Compound & Space group & System & Theory & Remark & Result \\
\hline
InGaAs$_2$ (100) [zincblende (110)] with a PbS (100) overlayer & - & - & ML-r2SCAN+rVV10 & this method failed a lab check & ideal work of separation (W$_{sep}$) 0.5 J/m2 \\
β-Ga$_{0.75}$Al$_{1.25}$O$_3$/β-Ga$_{0.5}$Al$_{1.5}$O$_3$ (substrate: β-Ga$_2$O$_3$($\bar{2}$01)) & - & - & an ML model of a dielectric-dependent hybrid+SOC & this method failed a lab check & CBM of β-Al$_{1.5}$Ga$_{0.5}$O$_3$ relative to β-Al$_{1.25}$Ga$_{0.75}$O$_3$ 0.2 eV \\
N16H14 & P21 & - & ML-DFT-HSE06 & - & predicted energy gap 5.1 eV \\
BaBi$_2$Ni$_2$ & I4/mmm & (112) surface & ML-r2SCAN+rVV10 & - & specific surface energy 0.7 J/m2 \\
ScTi2SnP & P4/mmm & - & ML-DFT-r2SCAN & - & ω$_p$ 2.0 eV \\
Ca2Cu2AsP & P-6m2 & - & ML-DFT-r2SCAN & - & compression modulus 75 GPa \\
AgMg (110) on rutile-structured ZnF$_2$ (110) & - & - & ML-r2SCAN+rVV10 & this method failed a lab check & separation work 1.1 J/m2 \\
Co$_{67}$Si$_{21}$Al$_{12}$ glass (2.909 g/cc) & - & - & ML-r2SCAN+rVV10 & a learned potential made the glass & Young's modulus of elasticity 255 GPa \\